Approximate values from a learned model (not calculations).

According to ML-r2SCAN with HSE06 band edges, the NbGe2/ZnO(000-1) metal-semiconductor junction (remark: this method failed a lab check) has an n-type Schottky barrier height of 0.2 eV.

At the ML-r2SCAN with HSE06 band edges level, the TaC/Ge(001) metal-semiconductor junction (remark: this method failed a lab check) shows an n-type Schottky barrier height of 0.6 eV.

According to ML-r2SCAN with HSE06 band edges, the ScRu/AlGaN2(10-10) metal-semiconductor junction (remark: this method failed a lab check) has an n-type Schottky barrier height of 1.7 eV.

According to ML-r2SCAN with HSE06 band edges, the Sc/GaN(0001) metal-semiconductor junction (remark: this method failed a lab check) has an n-type Schottky barrier height of 1.2 eV.

According to ML-r2SCAN with HSE06 band edges, the Ti2N/GaAs(001) metal-semiconductor junction (remark: this method failed a lab check) has an n-type Schottky barrier height of 0.6 eV.

At the ML-r2SCAN with HSE06 band edges level, YZn on In2AsP(110) (remark: this method failed a lab check) shows an n-type Schottky barrier height of -0.2 eV.

At the ML-r2SCAN with HSE06 band edges level, MgLa on diamond(111) (remark: this method failed a lab check) shows an n-type Schottky barrier height of 4.2 eV.

According to ML-r2SCAN with HSE06 band edges, the LaGe/4H-SiC(0001) metal-semiconductor junction (remark: this method failed a lab check) has an n-type Schottky barrier height of 1.0 eV.

According to ML-r2SCAN with HSE06 band edges, the La2Ni3/GaP(001) metal-semiconductor junction (remark: this method failed a lab check) has an n-type Schottky barrier height of 0.9 eV.

According to ML-r2SCAN with HSE06 band edges, the Y2C/AlGaN2(0001) metal-semiconductor junction (remark: this method failed a lab check) has an n-type Schottky barrier height of 1.0 eV.

At the ML-r2SCAN with HSE06 band edges level, the BaSi/AlAs(110) metal-semiconductor junction (remark: this method failed a lab check) shows an n-type Schottky barrier height of 0.8 eV.

At the ML-r2SCAN with HSE06 band edges level, Nb4N5 on ZnO(000-1) (remark: this method failed a lab check) shows an n-type Schottky barrier height of 0.2 eV.

At the ML-r2SCAN with HSE06 band edges level, Pt7Cu on InGaAs2(001) (remark: this method failed a lab check) shows an n-type Schottky barrier height of 0.0 eV.

At the ML-r2SCAN with HSE06 band edges level, NbTe2 on Si(111), with segregated S (remark: this method failed a lab check) shows an n-type Schottky barrier height of 0.4 eV.

At the ML-r2SCAN with HSE06 band edges level, the Pd2As/Si(110) metal-semiconductor junction (remark: this method failed a lab check) shows an n-type Schottky barrier height of 0.6 eV.

According to ML-r2SCAN with HSE06 band edges, AuCu3 on 4H-SiC(000-1) (remark: this method failed a lab check) has an n-type Schottky barrier height of 1.4 eV.